Estimates for ideal, clean interfaces

surrogate r2SCAN+rVV10 predicts that ScB2(11-20) [P6/mmm] covered by NiB(010) [Cmcm] has a work of separation W_sep of 3.3 J m-2.

surrogate r2SCAN+rVV10 predicts that Pt3Sn(111) on top of ZrO2(001) (tetragonal zirconia structure) (remark: this method failed a lab check: a work of adhesion's change between two substrates) has a work of separation W_sep of 0.9 J m-2.

surrogate r2SCAN+rVV10 gives ZnO(11-20) [P63mc] covered by LaCuO3(01-12) [R-3c] (remark: this method failed a lab check: work of separation) a work of separation W_sep of 2.48 J m-2.

surrogate r2SCAN+rVV10 gives Na2S5(110) [Pnma] covered by LaCuO3(01-12) [R-3c] (remark: this method failed a lab check: work of separation) a work of separation W_sep of 1.44 J m-2.

surrogate r2SCAN+rVV10 predicts that Sr2PdO3(001) [Immm] covered by TaRu(111) [P4/mmm] (remark: this method failed a lab check: work of separation) has a work of separation W_sep of 2.86 J m-2.

surrogate r2SCAN+rVV10 predicts that Pm-3m SrMg(110) on Im-3m Fe(100) has a work of separation W_sep of 2.02 J m-2.

surrogate r2SCAN+rVV10 predicts that MnPt(001) [P4/mmm] covered by Zr3O(10-11) [R-3c] has a work of separation W_sep of 3.55 J m-2.

surrogate r2SCAN+rVV10 gives YbPd(111) [Pm-3m] covered by TaNi3(001) [Pmmn] a work of separation W_sep of 3.52 J m-2.

surrogate r2SCAN+rVV10 gives Nb3Au(111) [Pm-3n] covered by FeAl6(001) [Cmcm] a work of separation W_sep of 4.09 J m-2.

surrogate r2SCAN+rVV10 predicts that KInTe2(100) [I4/mcm] covered by Ag2BaSnSe4(010) [I222] has a work of separation W_sep of 0.69 J m-2.

surrogate r2SCAN+rVV10 gives Pd(100) [Fm-3m] covered by TiSb2(112) [I4/mcm] a work of separation W_sep of 3.4 J m-2.

surrogate r2SCAN+rVV10 predicts that ScPd3(100) [Pm-3m] covered by WC(10-10) [P-6m2] has a work of separation W_sep of 4.6 J m-2.

surrogate r2SCAN+rVV10 predicts that Co(0001) on top of TaB(111) (CrB structure) (remark: this method has passed no lab check, and failed one on pairs that react) has a work of separation W_sep of 4.55 J m-2.

surrogate r2SCAN+rVV10 gives BaMgF4(010) [Cmc21] covered by Sr3GeO(100) [Pnma] a work of separation W_sep of 0.7 J m-2.

surrogate r2SCAN+rVV10 gives WC(10-11) [P-6m2] covered by NdCd(100) [Pm-3m] a work of separation W_sep of 3.55 J m-2.

surrogate r2SCAN+rVV10 gives Cd(0001) on top of NiGe(011) (MnP structure) (remark: this method has passed no lab check, and failed one on pairs that react) a work of separation W_sep of 1.41 J m-2.

surrogate r2SCAN+rVV10 predicts that Fm-3m Ir2P(111) on I4/m Ga2Te5(100) (remark: this method failed a lab check: work of separation) has a work of separation W_sep of 1.8 J m-2.

surrogate r2SCAN+rVV10 predicts that P6/mmm NbB2(10-11) on R-3c MgCO3(10-14) (remark: this method failed a lab check: work of separation) has a work of separation W_sep of 0.49 J m-2.

surrogate r2SCAN+rVV10 predicts that NaI(100) [Fm-3m] covered by Bi4Si3O12(100) [I-43d] has a work of separation W_sep of 0.38 J m-2.

surrogate r2SCAN+rVV10 gives CuAu(001) [P4/mmm] covered by NiSi(111) [Pnma] a work of separation W_sep of 3.62 J m-2.

surrogate r2SCAN+rVV10 gives SrSb2O6(10-12) [P-31m] covered by Ta(110) [Im-3m] (remark: this method failed a lab check: work of separation) a work of separation W_sep of 3.18 J m-2.

surrogate r2SCAN+rVV10 gives Sr4P2O(110) [I4/mmm] covered by CuAu(110) [P4/mmm] (remark: this method failed a lab check: work of separation) a work of separation W_sep of 1.11 J m-2.

surrogate r2SCAN+rVV10 gives Mg(10-10) [P63/mmc] covered by Ta(111) [Im-3m] a work of separation W_sep of 2.56 J m-2.

surrogate r2SCAN+rVV10 predicts that I41/amd Sn(110) on I-42d AgGaTe2(110) (remark: this method failed a lab check: work of separation) has a work of separation W_sep of 0.68 J m-2.

surrogate r2SCAN+rVV10 gives YB4(100) [P4/mbm] covered by Zr5Te6(11-20) [P-3m1] a work of separation W_sep of 1.9 J m-2.

surrogate r2SCAN+rVV10 predicts that YH2(111) [Fm-3m] covered by LiTl(111) [Pm-3m] has a work of separation W_sep of 1.07 J m-2.

surrogate r2SCAN+rVV10 predicts that IrGe4(10-10) [P3121] covered by Ag(100) [Fm-3m] has a work of separation W_sep of 1.67 J m-2.

surrogate r2SCAN+rVV10 gives UO3(100) [Pm-3m] covered by ThOTe(001) [P4/nmm] a work of separation W_sep of 0.69 J m-2.

surrogate r2SCAN+rVV10 predicts that Fd-3m Si(111) on P63/mmc CuScO2(10-10) has a work of separation W_sep of 1.64 J m-2.

surrogate r2SCAN+rVV10 predicts that BaMg2P2(0001) [P-3m1] covered by Ar(111) [Fm-3m] has a work of separation W_sep of 0.12 J m-2.

surrogate r2SCAN+rVV10 gives ZrTe3(001) [P21/m] covered by Ag(110) [Fm-3m] a work of separation W_sep of 1.11 J m-2.

surrogate r2SCAN+rVV10 predicts that GaP(100) [F-43m] covered by ZnAl2O4(100) [Fd-3m] has a work of separation W_sep of 2.43 J m-2.